- Ni3B on Ge (111): ML-r²SCAN interfacial energy 0.64 J/m2